{"formula": "AgSc5S8", "sg": "C2/m", "xc": "ML-r2SCAN and PBEsol", "static relative permittivity": 21.4}
{"formula": "LaMnAs2", "sg": "P4/nmm", "xc": "ML-r2SCAN", "resistivity ρ at 300 K [μΩ·cm]": 57}
{"formula": "Ca2LaInGa2O8", "sg": "P-1", "xc": "ML-r2SCAN", "effective hole mass [m₀]": 3.04}
{"formula": "SrMgCdP2", "sg": "P21/m", "case": "Sr vacancy", "xc": "ML-r2SCAN with HSE06 band edges", "remark": "further charges may be stable", "acceptor ionization energy (0/-) [eV]": 0.10}